formula  symmetry  system  theory  remark  result
monoclinic (NO)(CO2)(BF4)  Cm, No. 8  (11-2) surface plane  ML-r2SCAN+rVV10  -  ionization potential 8.94 eV
LaBiO2Te  I4mm  (100) surface  ML-r2SCAN+rVV10  -  surface energy 0.82 J/m²
a-Sr–Si–Ta–O–N (22.1 at.% Sr, 15 at.% Si, 4.6 at.% Ta, 47.8 at.% O and 10.5 at.% N)  -  -  ML-HSE06 hybrid DFT  a learned potential made the glass  predicted gap with tail states 4.14 eV
CuS2(100) (Pa-3)/SrS(100) (Fm-3m) interface  -  -  ML-r2SCAN+rVV10 with HSE06 band edges  this method failed a lab check  electron barrier 2.93 eV
a-YAgSiSe (atomic ratio Y:Ag:Si:Se = 11:11:16:62)  -  -  ML-r2SCAN+rVV10  a learned potential made the glass  density 4.66 g/cm³
Pd2MnSb  Fm-3m  (110) surface  ML-r2SCAN meta-GGA  -  work function 4.47 eV
Au3Zn/4H-SiC(000-1) interface  -  -  ML-r2SCAN meta-GGA  -  interface energy 1.43 J/m²
Ba2Sr2BeO5  P-1  -  ML-r2SCANh  without LO-TO splitting  top optical phonon 788 cm⁻¹
monoclinic Nb5Mn4Pd  C2/m, No. 12  -  ML-r2SCAN meta-GGA  -  resistivity at 300 K 57 μΩ cm
Al(001) on Nb2O5(100) (B-type pentoxide structure)  -  -  ML-r2SCAN+rVV10  this method failed a lab check  work of separation 1.38 J/m²
tetragonal CoRh4Zn2Sn  P4/mmm, No. 123  -  ML-r2SCAN meta-GGA  -  energy of formation -0.38 eV per atom
Fm-3m Au(111) on Ibam SiSe2(010)  -  -  ML-r2SCAN+rVV10 with HSE06 band edges  this method failed a lab check  electron barrier 0.77 eV
CaScPt2  P4/mmm  -  ML-r2SCAN meta-GGA  -  bulk modulus 104 GPa
trigonal Nb3HfC2As2  P3m1, No. 156  -  ML-r2SCAN meta-GGA  -  shear modulus 134 GPa
monoclinic La8Al9Co27Ag12  C2/c, No. 15  -  ML-r2SCAN meta-GGA  -  energy of formation -0.13 eV per atom
cubic Er3CaN  Pm-3m, No. 221  (110) surface plane  ML-DFT (PBEsol)  -  work function 2.96 eV
LaYGa2Se4  P63/mmc  -  ML-r2SCAN meta-GGA  -  mean electron mass 0.80 electron masses
triclinic CuPO3F (copper monofluorophosphate)  P-1, No. 2  (010) surface plane, from the bulk band edges  ML-HSE06 hybrid DFT  -  ionization potential 8.89 eV
rhombohedral InGeS  R-3m, No. 166  (10-14) surface plane, from the bulk band edges  ML-r2SCAN+rVV10  -  ionization potential 4.98 eV
orthorhombic ordered GeSe0.5S0.5  Pmc2_1, No. 26  -  ML-r2SCAN+D4  -  energy of formation -0.24 eV per atom
a-GeSbTeSe (atomic ratio Ge:Sb:Te:Se = 18:21:18:43)  -  -  an ML model of a learned potential  -  density 4.94 g/cm³
orthorhombic CuSi2  Cmcm, No. 63  (010) surface plane  ML-r2SCAN meta-GGA  -  work function 4.69 eV
monoclinic V5Te8  C2/m, No. 12  -  ML-r2SCAN meta-GGA  -  mean linear thermal expansion at 300 K 14.2 ppm/K
tetragonal Li2BeSiSe4  I-4, No. 82  P dopant on a Si site, under the most favorable growth conditions for the defect  ML-r2SCAN with HSE06 band edges  further charges may be stable  formation energy with Fermi level in mid gap 1.09 eV
a-HfSe (atomic ratio Hf:Se = 9:91)  -  -  ML-r2SCAN+rVV10  a learned potential made the glass  formation energy -0.15 eV/atom
ML TiS3 in contact with TiN(100)  -  -  ML-r2SCAN+rVV10 with HSE06 band edges  this method failed a lab check  electron barrier 0.08 eV
orthorhombic Ce3Pd5Si  Cmmm, No. 65  -  ML-DFT (PBEsol)  -  bulk modulus 107 GPa
amorphous Sn81Zn12Si7 oxide  -  -  ML-r2SCAN+rVV10  a learned potential made the glass  density 6.21 g/cm³
cubic ordered Ga0.875Al0.125As  F-43m, No. 216  -  ML-r2SCAN and r2SCAN+rVV10  -  electronic permittivity 11.1
monoclinic Sr4Y2Nb6Fe9  Cm, No. 8  -  ML-r2SCAN meta-GGA  -  bulk modulus 58 GPa
CsCaPSe4  P21/m  -  ML-r2SCAN and r2SCAN+rVV10  -  electronic permittivity 4.58
Cs2TlGaO4  I-4  -  ML-r2SCAN meta-GGA  -  hole mass 4.4 m_e